None of the values below was calculated or measured; each is a machine-learned estimate of what the named method would yield. Some random noise has been added.

With the ML-estimated r2SCAN functional, the segregation energy per dopant atom for substitutional Te on the Si site at the interface between C49-TiSi2 and SiGe(110) (remark: an idealized interface) works out to -2.31 eV.
For one W atom in an interstitial position where RuB2 meets Ge(001) (remark: an idealized interface), the interface segregation energy at the ML-estimated r2SCAN level of theory is -3.31 eV.
Question: For an interstitial Cu atom at the interface between TaN (rock salt) and SiGe(110) (remark: an idealized interface), what is the bulk-to-interface segregation energy in ML-estimated r2SCAN? Answer: -1.52 eV.
For an interstitial vanadium atom located at the Si(110)/PdGa boundary (remark: an idealized interface), the energy of segregation (dopant at the optimal interface site minus dopant in the semiconductor) expected from ML-estimated r2SCAN is -1.28 eV.
For the segregation energy (final minus initial energy as the dopant leaves the semiconductor interior for the best interface site) of interstitial B at the buried interface of Cr (bcc)-covered Ge(111) (remark: an idealized interface), ML-estimated r2SCAN yields -3.4 eV.
For the In-on-Si substitution placed at the Nb3Ge-on-Si(001) interface (remark: an idealized interface), the segregation energy (dopant energy at the best interface site minus that inside the semiconductor) at the ML-estimated r2SCAN level of theory is -1.2 eV.
Using ML-estimated r2SCAN, we find that the best-site segregation energy (interface minus semiconductor interior) for F at an interstitial site at the interface of YGa on Si(111) (remark: an idealized interface) is -4.3 eV.
At the ML-estimated r2SCAN level, the best-site segregation energy (interface minus semiconductor interior) for interstitial Pt at the interface that Si(110) forms with YGe (CrB type) (remark: an idealized interface) is -3.1 eV.
